A fitted model's guesses for materials that may not exist (not simulated directly)

ML-r2SCAN meta-GGA run on Sc4PdAl3 in #136 finished: elastic constant (C11) = 123 GPa
ML-r2SCAN meta-GGA run on HfZrSi2 in #31 finished: elastic constant (C11) = 274 GPa
ML-r2SCAN+rVV10 run on C8H14CuN4O6 in P21 finished: elastic constant (C11) = 32 GPa
ML-r2SCAN meta-GGA run on Ir4Ti3Te in #25 finished: elastic constant (C11) = 326 GPa
ML-r2SCAN meta-GGA run on TiH in #131 finished: elastic constant (C11) = 209 GPa
ML-r2SCAN meta-GGA run on ScV5C6 in C2/m finished: elastic constant (C11) = 551 GPa
ML-r2SCAN+rVV10 run on Th4Se2S in #166 finished: elastic constant (C11) = 138 GPa
ML-r2SCAN meta-GGA run on CsRbPaF7 in #15 finished: elastic constant (C11) = 49 GPa